Properties predicted by machine learning for real and hypothetical materials (not calculations).

Within ML-PBEsol + SOC, Cu2Au6Zn intermetallic (space group C2/m) is found to have a resistivity at 300 K of 6.3 μΩ cm.
ThIr intermetallic (space group Cmcm) was studied in ML-r²SCAN, where its resistivity at 300 K equals 12.4 μΩ cm.
ordered Mg3Ta1.5Nb0.5Pd (space group C2/m) was studied in ML-PBEsol + SOC, where its resistivity at 300 K equals 39.8 μΩ cm.
Mn15Fe14Ru6Au3 (space group I4/m) was studied in ML-PBEsol, where its resistivity at 300 K equals 76 μΩ cm.
Within ML-r²SCAN, Zr3InC (space group Cmcm) is found to have a resistivity at 300 K of 36.2 μΩ cm.
Within ML-r²SCAN, BaGa6 (space group Cmcm) is found to have a resistivity at 300 K of 41.0 μΩ cm.
Ta2Te2Se (space group P21/m) was studied in ML-r²SCAN, where its resistivity at 300 K equals 224 μΩ cm.
Within ML-r²SCAN, Cs9Ni3PdAu3 (space group Cmmm) is found to have a resistivity at 300 K of 80 μΩ cm.
PrRu3Ga2 (space group P6/mmm) was studied in ML-PBEsol, where its resistivity at 300 K equals 35.9 μΩ cm.
LiSrSn intermetallic (space group P-6m2) was studied in ML-r²SCAN, where its resistivity at 300 K equals 64 μΩ cm.
Within ML-r²SCAN, Pr3Co2Ge12Rh21 (space group P4132) is found to have a resistivity at 300 K of 77 μΩ cm.
Ti2SiNi4 (space group C2/c) was studied in ML-r²SCAN, where its resistivity at 300 K equals 77 μΩ cm.
V2S3 (vanadium(III) sulfide) (space group C2/m) was studied in ML-PBEsol + SOC, where its resistivity at 300 K equals 154 μΩ cm.
Ti6Al5S6N5 (space group P1) was studied in ML-r²SCAN, where its resistivity at 300 K equals 64 μΩ cm.
Within ML-r²SCAN, dysprosium gallium selenide (DyGaSe) (space group P-3m1) is found to have a resistivity at 300 K of 90 μΩ cm.
ruthenium arsenide (Ru3As) (space group P63/mmc) was studied in ML-PBEsol, where its resistivity at 300 K equals 42.2 μΩ cm.
niobium boride (Nb3B4) (space group P-4m2) was studied in ML-r²SCAN, where its resistivity at 300 K equals 11.2 μΩ cm.
Within ML-PBEsol, chromium iridium nitride (CrIr7N16) (space group P1) is found to have a resistivity at 300 K of 41.6 μΩ cm.
Within ML-r²SCAN, Ti5S4 (space group I4/m) is found to have a resistivity at 300 K of 131 μΩ cm.
Co8Au intermetallic (space group I4/mmm) was studied in ML-PBEsol, where its resistivity at 300 K equals 3.62 μΩ cm.
Y4CN (space group Imma) was studied in ML-r²SCAN, where its resistivity at 300 K equals 50 μΩ cm.
Ni3Pt intermetallic (space group I4/mmm) was studied in ML-PBEsol, where its resistivity at 300 K equals 3.82 μΩ cm.
Tm3Ga2Sn3 (space group P-62m) was studied in ML-r²SCAN, where its resistivity at 300 K equals 25.6 μΩ cm.
Within ML-PBEsol + SOC, protactinium sulfide (Pa2S) (space group P63/mmc) is found to have a resistivity at 300 K of 49 μΩ cm.
TaZn10CrBi2As (space group Pnma) was studied in ML-PBEsol, where its resistivity at 300 K equals 68 μΩ cm.
strontium bismuth silicide (SrBiSi) (space group P213) was studied in ML-PBEsol + SOC, where its resistivity at 300 K equals 81 μΩ cm.
Within ML-r²SCAN, HfPtSn intermetallic (space group P-62m) is found to have a resistivity at 300 K of 63 μΩ cm.
Within ML-PBEsol, LaY3Sn8Pd intermetallic (space group P4/mmm) is found to have a resistivity at 300 K of 25.1 μΩ cm.
Within ML-PBEsol + SOC, Yb3Mg4Zn2Pd6 (space group P63/mmc) is found to have a resistivity at 300 K of 20.1 μΩ cm.
ErCoGe (space group P-62m) was studied in ML-r²SCAN, where its resistivity at 300 K equals 73 μΩ cm.
Within ML-r²SCAN, yttrium nickel silicide (Y2Ni3Si) (space group Pmm2) is found to have a resistivity at 300 K of 30.6 μΩ cm.
Within ML-r²SCAN, titanium aluminum carbide (Ti3Al2C) (space group P4132) is found to have a resistivity at 300 K of 86 μΩ cm.